According to ML-r²SCAN, Al30.1Si4.7La4.3O60.9 glass (remark: a learned potential made the glass) has a static dielectric constant ε_0 of 9.8.

According to ML-r²SCAN, Y3IrPd2In3 (P-62m) has a shear modulus of 29.1 GPa.

According to ML-r²SCAN, Rh3Sc4Se (P4/mmm, No. 123) has a shear modulus of 43.3 GPa.

At the ML-r²SCAN+rVV10 level, BaSe3(100)/ZnV2O6(001) (remark: this method failed a lab check) shows a separation work of 0.50 J/m².

According to ML-r²SCAN+rVV10 with HSE06 band edges, InGaSb2(100) [zincblende (110)] contacted by CuAl(001) (remark: this method failed a lab check) has an n-type SBH of -0.01 eV.

At the ML-r²SCAN level, an amorphous SiO2/HfO2 stack with an oxide layer whose cations are 75% radium and 25% tellurium (remark: a learned potential made the glass; this method failed a lab check; the HfO2 is largely crystalline) shows a Vth change of -1.173 V.

At the ML-HSE06 level, the (010) surface of Ce8Zr4Se5S15 (Pnma) (from the bulk band edges) shows an ionisation energy of 5.26 eV.

At the ML-r²SCAN level, the (101) surface of Ta4Cr3Co6Ni5B6 (P42/nnm) shows a WF of 4.46 eV.